According to ML-DFT-PBEsol, a ScZr$_{3}$TaC$_{5}$(0001) slab [R3m] has a surface energy of 3.0 J/m².

At the ML-r2SCAN+U on a learned potential's paths level, Ni vacancy diffusion in Ac$_{2}$NiTe$_{4}$ [Cc] (ion charge: 2, path: the easiest) shows a migration barrier of 1.2 eV.

According to ML-r2SCAN+rVV10 with HSE06 band edges, I4/mmm SrO$_{2}$(001)/P2$_{1}$/c As$_{2}$Se$_{3}$(010) has a valence offset (film less substrate) of -0.5 eV.

According to ML-hybrid DFT (HSE06), Ga incorporated on the N sublattice in β-ZrNBr (remark: further charges may be stable) has a transition level above valence band (+1/0) of 1.8 eV.

At the ML-HSE06 + SOC level, AlP/Al0.1875Ga0.8125P on AlAs0.1875P0.8125(001) (remark: this method failed a lab check) shows an electron barrier from the first layer into the second of 0.4 eV.

According to an ML model of a dielectric-dependent hybrid + SOC, a PbTiO$_{3}$/Ba$_{0.5}$Ca$_{0.5}$Hf$_{0.75}$Ge$_{0.25}$O$_{3}$ heterostructure, strained to SrGeO$_{3}$ (001) (remark: this method failed a lab check) has an electron barrier from the first layer into the second of 2.3 eV.

At the ML-r2SCAN+rVV10 with HSE06 band edges level, 1L-HfSe$_{2}$ in contact with AuAl$_{2}$(111) (remark: this method failed a lab check) shows an electron barrier of 0.2 eV.

At the ML-r2SCAN+rVV10 level, a P$\bar{3}$m1 La$_{2}$O$_{2}$S(01$\bar{1}$1)/Fm$\bar{3}$m NaCl(110) stack, fit 2 (remark: this method failed a lab check) shows a work of separation of 0.5 J/m².